## GeIrSe (P21), N on Se's site, in the growth that favours it most
ML-r²SCAN with HSE06 band edges results
remark: further charges may be stable
formation energy with the Fermi level at midgap: 3.4 eV

## monolayer WSSe (Se side down) on PtTe
ML-r²SCAN+rVV10 with HSE06 band edges results
remark: this method failed a lab check
φ_Bn: 1.4 eV